Surrogate-model predictions

We ran ML-r2SCAN+rVV10 on an YB₂(101̄1) (P6/mmm)/CoF₂(100) (P4₂/mnm) junction (remark: this method failed a lab check: work of separation) and found that its work of separation W_sep is 2.6 J/m^2.
We ran ML-r2SCAN+rVV10 on a Ru(101̄1) (P6₃/mmc)/Sr₂Ge(100) (Pnma) junction (remark: this method failed a lab check: work of separation) and found that its work of separation W_sep is 1.9 J/m^2.
We ran ML-r2SCAN+rVV10 on Sc(0001) on ZrO2(210) (polar orthorhombic hafnia structure) (remark: this method failed a lab check: a work of adhesion's change between two substrates) and found that its work of separation W_sep is 2.2 J/m^2.
We ran ML-r2SCAN+rVV10 on Pm-3m SmRh(100) on Fm-3m NaCl(100) (remark: this method failed a lab check: work of separation) and found that its work of separation W_sep is 0.6 J/m^2.
When a TiSi₂(010) (Cmcm)/SrSnO₃(010) (Pnma) junction is calculated with ML-r2SCAN+rVV10 (remark: this method failed a lab check: work of separation), the work of separation W_sep is 2.6 J/m^2.
When Sr(001) on Al2O3(100) (β-gallia structure) is calculated with ML-r2SCAN+rVV10 (remark: this method failed a lab check: a work of adhesion's change between two substrates), the work of separation W_sep is 0.4 J/m^2.
When an YSi₂(101̄0) (P6/mmm)/LaP(100) (Fm3̄m) junction is calculated with ML-r2SCAN+rVV10 (remark: this method failed a lab check: work of separation), the work of separation W_sep is 1.1 J/m^2.
When Fm-3m ScS(100) on I4/mcm Mo2B(001) is calculated with ML-r2SCAN+rVV10, the work of separation W_sep is 2.3 J/m^2.
We ran ML-r2SCAN+rVV10 on P63mc BeO(10-10) on Pnma Sr2Si(001) and found that its work of separation W_sep is 0.9 J/m^2.
We ran ML-r2SCAN+rVV10 on an AcH₂(111) (Fm3̄m)/Ni₂In₃(0001) (P3̄m1) junction and found that its work of separation W_sep is 2.1 J/m^2.
When the HfSi(210) (FeB type)/CuPd(110) interface is calculated with ML-r2SCAN+rVV10 (remark: this method has passed no lab check, and failed one on pairs that react), the work of separation W_sep is 3.6 J/m^2.
When CuZn(110) on CeO2(111) (fluorite structure) is calculated with ML-r2SCAN+rVV10 (remark: this method failed a lab check: a work of adhesion's change between two substrates), the work of separation W_sep is 1.3 J/m^2.
We ran ML-r2SCAN+rVV10 on a Ta₄AlC₃(0001) (P6₃/mmc)/PtF₄(010) (Fdd2) junction (remark: this method failed a lab check: work of separation) and found that its work of separation W_sep is 5.7 J/m^2.
We ran ML-r2SCAN+rVV10 on R-3m CuGaO2(11-20) on Fd-3m Si(100) and found that its work of separation W_sep is 1.7 J/m^2.
When Fm-3m HgF2(111) on R-3m Al4C3(0001) is calculated with ML-r2SCAN+rVV10, the work of separation W_sep is 1.9 J/m^2.
We ran ML-r2SCAN+rVV10 on a Fe(110) (Im3̄m)/YbHg(111) (Pm3̄m) junction and found that its work of separation W_sep is 2.4 J/m^2.
We ran ML-r2SCAN+rVV10 on a CuAl(101̄) (C2/m)/BaMoO₄(001) (I4₁/a) junction (remark: this method failed a lab check: work of separation) and found that its work of separation W_sep is 1 J/m^2.
We ran ML-r2SCAN+rVV10 on the Ti-terminated Ti₃SiC₂(0001) (312 MAX type)/Al(111) interface (remark: this method has passed no lab check, and failed one on pairs that react) and found that its work of separation W_sep is 3.7 J/m^2.
We ran ML-r2SCAN+rVV10 on a CoPt(100) (P4/mmm)/Na₃AgO₂(001) (Ibam) junction (remark: this method failed a lab check: work of separation) and found that its work of separation W_sep is 1.4 J/m^2.
When a Zr₅Al₃C(0001) (P6₃/mcm)/CdSe(0001)B (P6₃mc) junction is calculated with ML-r2SCAN+rVV10 (remark: this method failed a lab check: work of separation), the work of separation W_sep is 2.2 J/m^2.
When a ZrO₂(100) (Pca2₁)/Ar(110) (Fm3̄m) junction is calculated with ML-r2SCAN+rVV10, the work of separation W_sep is 0.2 J/m^2.
When Immm Nb3B4(001) on Pm-3m LuMg(111) is calculated with ML-r2SCAN+rVV10, the work of separation W_sep is 3.2 J/m^2.
When an YB₂(101̄1) (P6/mmm)/TiGa₃(112) (I4/mmm) junction is calculated with ML-r2SCAN+rVV10, the work of separation W_sep is 2.4 J/m^2.
When a TmIn₃(111) (Pm3̄m)/Hf(101̄1) (P6₃/mmc) junction is calculated with ML-r2SCAN+rVV10, the work of separation W_sep is 2.8 J/m^2.
When a NbN(101̄2) (P6̄m2)/ThO₂(111) (Fm3̄m) junction is calculated with ML-r2SCAN+rVV10 (remark: this method failed a lab check: work of separation), the work of separation W_sep is 2 J/m^2.
We ran ML-r2SCAN+rVV10 on R-3m Pt3Te4(0001) on C2/m NbAs2(20-1) and found that its work of separation W_sep is 0.8 J/m^2.
We ran ML-r2SCAN+rVV10 on a BaWO₄(001) (I4₁/a)/PbBi₂S₄(001) (Pnma) junction and found that its work of separation W_sep is 0.4 J/m^2.
When a ZrSi₂(001) (Cmcm)/HfB₂(101̄1) (P6/mmm) junction is calculated with ML-r2SCAN+rVV10, the work of separation W_sep is 3.1 J/m^2.
When a ZrTe(101̄0) (P6̄m2)/GdGaO₃(100) (Pnma) junction is calculated with ML-r2SCAN+rVV10 (remark: this method failed a lab check: work of separation), the work of separation W_sep is 0.4 J/m^2.
We ran ML-r2SCAN+rVV10 on a Ba₂Nb₅O₉(001) (P4/mmm)/Bi(011̄2) (R3̄m) junction and found that its work of separation W_sep is 0.9 J/m^2.
When a Re(0001) (P6₃/mmc)/HfO₂(101̄) (P2₁/c) junction is calculated with ML-r2SCAN+rVV10 (remark: this method failed a lab check: work of separation), the work of separation W_sep is 1.8 J/m^2.
We ran ML-r2SCAN+rVV10 on Cmcm SrSn(001) on P4/mmm FePt(101) and found that its work of separation W_sep is 2 J/m^2.